Properties predicted by machine learning for materials that may not exist (not calculations).

ML-r2SCAN with HSE06 band edges run on zinc gallate (Imma, #74), Si_Ga center, in the growth regime where the defect forms most readily (remark: further charges may be stable) finished: E_form (EF at midgap) = -0.37 eV
ML-HSE06 run on Cs16HgMn4P8 (R-3m, #166) finished: estimated E_gap = 1.20 eV
ML-r2SCAN+rVV10 run on RbAl2Te3I (Cm) finished: estimated E_gap = 2.36 eV
ML-r2SCAN+rVV10 run on Bi(0001) on Y2Si2O7(110) (thortveitite structure) (remark: this method failed a lab check) finished: W_sep = 0.35 J/m²
ML-r²SCAN run on BaAg4In2 (I4/mcm, #140), (411)-oriented surface finished: surface energy = 0.73 J/m²
ML-r²SCAN run on largely disordered Sc3V electrode on amorphous HfSiO4, with 4.5 interfacial O atoms per nm² (remark: a learned potential made the glass) finished: rigid work of separation = 3.07 J/m²
ML-r2SCAN with HSE06 band edges run on α-pentalithium aluminate, Co_Li center, in the growth regime where the defect forms most readily (remark: further charges may be stable) finished: E_form (EF at midgap) = 1.38 eV
ML-r2SCAN with hybrid band edges run on amorphous Ta0.8Zr0.2O2.4/ML MoS2 stack (remark: a learned potential made the glass; this method failed a lab check) finished: conduction-edge offset (Ta0.8Zr0.2O2.4 relative to MoS2) = 1.21 eV
ML-r2SCAN+U run on Ti2Mn3ZnCdO12 (P1, #1), temp. 300 K finished: kL (no isotope scattering) = 5.6 W/(m K)
ML-r2SCAN+rVV10 run on Al(001) on MoO2(100) (tugarinovite structure) (remark: this method failed a lab check) finished: W_sep = 1.92 J/m²
ML-r2SCAN+rVV10 run on Si0.54Y0.36Ca0.1O1.05N0.45 glass (remark: a learned potential made the glass) finished: formation energy = -2.77 eV/atom
ML-r²SCAN run on yttrium orthoaluminate (Cmcm, #63), neutral V_Y center, Y-rich conditions finished: E_f = 14.80 eV